# Machine-learning estimates

YGa6/AlP(001) Schottky junction by ML-r2SCAN with HSE06 band edges (remark: this method failed a lab check) -> ΦBn 0.40 eV